Q: What does ML-DFT (r2SCAN) give for ScAs on Cd2SeTe(001)?
A: The γ$_{int}$ is 0.12 J/m2.

Q: What does ML-r2SCAN+rVV10 give for F-43m ZrCoBi(110) on Cmc21 ZrGeTe4(010) (remark: this method failed a lab check)?
A: The work of separation is 1.13 J/m2.

Q: What does ML-DFT (r2SCAN) give for a (01-12)-oriented surface of LiCaCl$_3$ (R-3, #148)?
A: The specific surface energy is 0.27 J/m2.

Task: estimate the ML-r2SCAN+rVV10 result for Ca2La2YV3Sb8 (I4mm).
Answer: modulus of elasticity in shear 35.7 GPa

Q: What does ML-DFT (r2SCAN) give for amorphous Y48Al36Si12La4 oxide (remark: a learned potential made the glass)?
A: The energy of formation (E$_{form}$) is -3.46 eV per atom.

Q: What does ML-DFT (r2SCAN) give for the (11-24) surface of ErZnTl (P63/mmc)?
A: The specific surface energy is 1.08 J/m2.

Task: estimate the ML model of a dielectric-dependent hybrid + spin-orbit coupling result for the β-Al$_{0.5}$In$_{0.25}$Ga$_{1.25}$O$_3$/β-Al$_x$In$_{1-x}$GaO$_3$ (x = 0.5) heterojunction grown on β-Al$_{0.25}$Ga$_{1.75}$O$_3$(001) (remark: this method failed a lab check).
Answer: conduction band offset (β-Al$_{0.5}$In$_{0.5}$GaO$_3$ relative to β-Al$_{0.5}$In$_{0.25}$Ga$_{1.25}$O$_3$) -0.25 eV

Q: What does ML-HSE06 + spin-orbit coupling give for the Sn/In$_{0.125}$Al$_{0.875}$As$_{0.375}$P$_{0.625}$ heterojunction grown on GaAs$_{0.125}$P$_{0.875}$(001) (remark: this method failed a lab check)?
A: The conduction band offset (In$_{0.125}$Al$_{0.875}$As$_{0.375}$P$_{0.625}$ relative to Sn) is 0.06 eV.